Estimated by a model fitted to DFT

We ran surrogate r²SCAN+rVV10 on Ti$_{5}$Si$_{3}$(10-11)/Pd$_{3}$S(001) and found that its work of separation is 4.36 J m⁻².